Estimated by a model fitted to DFT

formula, space group, system, method, remark, result
bixbyite In₂O₃, -, Ba-Ca pair (Ba_In–Ca_In), estimated HSE06, shallow levels aren't counted, (1−/2−) thermodynamic transition level above the valence band edge 1.49 eV
HfZrO4, Pc, "interstitial Cr next to interstitial O, an ordered alloy", surrogate HSE06, shallow levels aren't counted, (2+/1+) thermodynamic transition level above the valence band edge 1.82 eV
wurtzite GaN, -, interstitial Li neighboring interstitial vanadium, ML-HSE06, shallow levels aren't counted, (2+/1+) thermodynamic transition level above the valence band edge 2.41 eV
InGaZnO4, P2/m, "Ge on In's site next to W on In's site, an ordered alloy", ML-HSE06, shallow levels aren't counted, (4+/3+) thermodynamic transition level above the valence band edge 1.86 eV
β-Ga₂O₃, -, Cu-Ga pair (Cuᵢ–Gaᵢ), estimated HSE06, shallow levels aren't counted, (4+/2+) thermodynamic transition level above the valence band edge 2.71 eV
cubic BN, -, K-vacancy pair (K_B–Vac_N), ML-predicted HSE06, shallow levels aren't counted, (0/1−) thermodynamic transition level above the valence band edge 2.33 eV
monoclinic ZrO₂, P2₁/c, N-W pair (N_O–W_Zr), ML-predicted HSE06, shallow levels aren't counted, (1−/2−) thermodynamic transition level above the valence band edge 5.07 eV
4H-SiC, P63mc, Cl on C's site next to O on C's site, ML-estimated HSE06, shallow levels aren't counted, (2+/1+) thermodynamic transition level above the valence band edge 2.06 eV